# Approximate values from a learned model for known or invented materials

| Compound | Method | Remark | Electron barrier from the first layer into the second [eV] |
|---|---|---|---|
| In0.875Al0.125P–Zn0.125Mg0.875S0.0625Se0.9375 heterointerface, (110) orientation, at the in-plane lattice constant of GaAs0.8125Sb0.1875 | ML-HSE06 + spin-orbit coupling | this method failed a lab check | 0.37 |
| Hg0.25Cd0.75S0.8125Se0.1875/In0.8125Al0.1875As0.25P0.75 on In0.5Al0.5As(001) | ML-HSE06 + spin-orbit coupling | this method failed a lab check | 0.67 |
| Zn0.0625Cd0.9375Se–Cd0.5Mg0.5S heterointerface, (001) orientation, at the in-plane lattice constant of Zn0.5625Cd0.4375Se | ML-HSE06 + spin-orbit coupling | this method failed a lab check | 0.71 |
| GaAs–InAs0.625P0.375 heterointerface, (110) orientation, at the in-plane lattice constant of GaAs0.125P0.875 | ML-HSE06 + spin-orbit coupling | this method failed a lab check | -0.69 |
| AlAs0.0625P0.9375–Al0.1875Ga0.8125As0.3125P0.6875 heterointerface, (001) orientation, at the in-plane lattice constant of GaAs | ML-HSE06 + spin-orbit coupling | this method failed a lab check | 0.44 |
| In0.75Ga0.25As–In0.1875Al0.8125As0.1875Sb0.8125 heterointerface, (001) orientation, at the in-plane lattice constant of InP | ML-HSE06 + spin-orbit coupling | this method failed a lab check | 1.00 |
| InAs0.1875P0.8125–In0.1875Ga0.8125As heterointerface, (001) orientation, at the in-plane lattice constant of InP | ML-HSE06 + spin-orbit coupling | this method failed a lab check | -0.14 |
| InAs–AlAs0.6875Sb0.3125 heterointerface, (001) orientation, at the in-plane lattice constant of InP | ML-HSE06 + spin-orbit coupling | this method failed a lab check | 0.95 |
| In0.4375Ga0.5625As0.6875P0.3125/AlAs on GaAs0.875P0.125(001) | ML-HSE06 + spin-orbit coupling | this method failed a lab check | 0.23 |
| ZnSe0.25Te0.75/Cd0.5625Mg0.4375Se on ZnSe0.25Te0.75(001) | ML-HSE06 + spin-orbit coupling | this method failed a lab check | -0.70 |
| Al0.5Ga0.5As0.25Sb0.75–In0.125Al0.875As heterointerface, (001) orientation, at the in-plane lattice constant of GaAs | ML-HSE06 + spin-orbit coupling | this method failed a lab check | -0.03 |
| GaAs0.625Sb0.375–In0.125Al0.875As0.125P0.875 heterointerface, (110) orientation, at the in-plane lattice constant of InP | ML-HSE06 + spin-orbit coupling | this method failed a lab check | 0.10 |
| Al0.875Ga0.125As/GaAs0.625P0.1875Sb0.1875 on ZnSe(110) | ML-HSE06 + spin-orbit coupling | this method failed a lab check | 0.01 |
| Al0.3125Ga0.6875As0.25Sb0.75–Cd0.5Mg0.5Se0.6875Te0.3125 heterointerface, (001) orientation, at the in-plane lattice constant of In0.875Al0.125As | ML-HSE06 + spin-orbit coupling | this method failed a lab check | -0.25 |
| Al0.375Ga0.625As0.375P0.625/AlAs on Al0.375Ga0.625P(001) | ML-HSE06 + spin-orbit coupling | this method failed a lab check | -0.32 |
| GaAs–In0.25Al0.125Ga0.625As heterointerface, (001) orientation, at the in-plane lattice constant of GaAs | ML-HSE06 + spin-orbit coupling | this method failed a lab check | -0.11 |
| Si0.84375Ge0.15625/GaAs0.125P0.625Sb0.25 on Si0.75Ge0.25(001) | ML-HSE06 + spin-orbit coupling | this method failed a lab check | 0.48 |
| GaAs0.125Sb0.875/In0.3125Al0.5625Ga0.125P0.625Sb0.375 on GaSb(001) | ML-HSE06 + spin-orbit coupling | this method failed a lab check | 0.20 |
| Si0.6875Ge0.3125/Ga0.125Al0.875Sb on Ge(110) | ML-HSE06 + spin-orbit coupling | this method failed a lab check | -0.09 |
| Al0.5625Ga0.4375As0.5Sb0.5–In0.1875Ga0.8125Sb heterointerface, (001) orientation, at the in-plane lattice constant of Hg0.0625Cd0.9375S | ML-HSE06 + spin-orbit coupling | this method failed a lab check | -0.28 |
| GaAs0.6875Sb0.3125/AlAs0.6875P0.3125 on AlAs0.875Sb0.125(001) | ML-HSE06 + spin-orbit coupling | this method failed a lab check | -0.07 |
| In0.375Ga0.625P0.5Sb0.5–In0.5625Ga0.4375P heterointerface, (001) orientation, at the in-plane lattice constant of Zn0.875Cd0.125Se | ML-HSE06 + spin-orbit coupling | this method failed a lab check | -0.07 |
| InAs–In0.625Ga0.375As0.8125Sb0.1875 heterointerface, (001) orientation, at the in-plane lattice constant of InP | ML-HSE06 + spin-orbit coupling | this method failed a lab check | 0.15 |
| GaAs0.0625Sb0.9375–Zn0.125Mg0.875S0.3125Se0.6875 heterointerface, (001) orientation, at the in-plane lattice constant of Zn0.875Cd0.125Se | ML-HSE06 + spin-orbit coupling | this method failed a lab check | 0.13 |